Machine-learning estimates, not calculations

InGaZnO4 (P2/m), W on In's site next to W on Zn's site, an ordered alloy / ML-HSE06 (remark: shallow levels aren't counted) / (+5/+4) charge transition level above the VBM: 1.62 eV
zinc-blende SiGe (F-43m), O on Ge's site next to P on Ge's site, an ordered alloy / ML-estimated HSE06 (remark: shallow levels aren't counted) / (+1/-1) charge transition level above the VBM: 0.77 eV